Surrogate-model predictions

| Formula | Space group | System | Functional | Remark | Result |
|---|---|---|---|---|---|
| wurtzite ZnO | P63mc | La replacing a Zn atom next to interstitial Cl | ML-estimated HSE06 | - | association energy for La_Zn(+1) + Cl_i(+1) → La_Zn–Cl_i(+2) -0.37 eV |
| SiC | - | +3 state of Cl_i, 3C | ML-r2SCAN | - | activation energy for migration 2.8 eV |
| wurtzite GaN | - | Ta atom occupying a Ga site beside La at a Ga site | ML-HSE06 | - | binding energy (positive if they attract) (La_Ga(0) + Ta_Ga(0) → La_Ga–Ta_Ga(0)) 0.29 eV |
| bulk 2H-WSe2 | - | single Cr interstitial with the W monovacancy as its nearest neighbour | ML-predicted HSE06 | - | binding energy for all-neutral constituents 3.49 eV |
| Si | - | interstitial Ni atoms [+1], diamond-cubic | ML-HSE06 | - | hopping barrier for long-range diffusion 0.21 eV |
| cubic CaF2 | - | empty F lattice site adjacent to C substituting for F | ML-HSE06 | shallow levels aren't counted | position of the +6/+4 level above the VBM 2.85 eV |
| monoclinic ZrO2 | - | substitutional P on the O site paired with the O monovacancy at nearest-neighbour distance | ML-predicted HSE06 | - | fixed-charge binding energy (q = +8) -1.21 eV |
| alpha-Al2O3 | - | Si_Al-Si_Al pair | estimated HSE06 | - | binding energy (positive if they attract) (Si_Al(+1) + Si_Al(+1) → Si_Al–Si_Al(+2)) -0.4 eV |